CdReSnBr5 [#115] | ML-DD-r2SCANH with spin-orbit coupling | E_g^dir − E_g (DD-r2SCANH): 0.034 eV
HfP2Se8 [#118] | ML-r2SCAN+rVV10 | estimated lowest direct bandgap: 1.39 eV
Rh3Ir12Zn [#123] | ML-r²SCAN | estimated band gap in the presence of spin-orbit coupling: 0.00 eV
Co4Sc3Te5 [R3] | ML-r²SCAN | universal anisotropy factor A_U: 0.140